Estimates from a network trained on simulations for materials that may not exist (not first-principles results)

When Zr2MoB2 [P21/c, #14] is calculated with ML-r2SCAN, the predicted VBM–CBM gap is 0.00 eV.